Machine-learning estimates, not calculations

{"formula": "monoclinic hafnium oxide", "sg": "No. 14", "case": "defect pair of barium substituting for hafnium and a hafnium interstitial (Ba_Hf–Hf_i)", "xc": "ML-hybrid DFT (HSE06)", "remark": "shallow levels aren't counted", "donor ionization energy (+1/0) [eV]": 1.48}